ML estimates for known or invented materials (not simulated directly)

Compound & Space group & Functional & Result \\
\hline
Mg₃Ge₂O₅(OLi)₄ & P31m & ML-r2SCAN and r2SCAN+rVV10 & high-frequency dielectric constant ε∞ 2.89 \\
barium gadolinium thulium oxide Ba₄GdTm₇O₁₆ & P2₁/m & ML-r2SCAN & high-frequency dielectric constant ε∞ 3.97 \\
manganese iron oxide Mn₉Fe₄O₂₄ & Cm & ML-HSE06 & high-frequency dielectric constant ε∞ 6.26 \\
RbN·2H₂O & Pmc2₁ & ML-HSE06 & high-frequency dielectric constant ε∞ 2.25 \\
layered perovskite strontium pyroniobate & Cmc2₁ & ML-r2SCAN & high-frequency dielectric constant ε∞ 4.38 \\
SrCo₂(AsO₄)₂ & I4₁cd & ML-HSE06, on the structure from r2SCAN+U & high-frequency dielectric constant ε∞ 3.29 \\
sodium indium sulfide NaInS₂ & R3̄m & ML-r2SCAN & r2SCAN electronic dielectric constant 5.39 \\
strontium hafnium titanium oxide Sr₃HfTi₂O₉ & P3̄m1 & ML-r2SCAN & high-frequency dielectric constant ε∞ 5.05 \\
strontium mercury zinc fluoride SrHgZn₂F₈ & I4̄ & ML-HSE06 & high-frequency dielectric constant ε∞ 2.38 \\
Mg₄Sc₂MnNiO₈ & P2₁/m & ML-r2SCAN & r2SCAN electronic dielectric constant 4.34 \\
HfWO4 & P2/c & ML-HSE06, on the structure from r2SCAN & high-frequency dielectric constant ε∞ 5.46 \\
calcium aluminum gallium phosphide Ca₅AlGaP₆ & Pbam & ML-r2SCAN & r2SCAN electronic dielectric constant 8.5 \\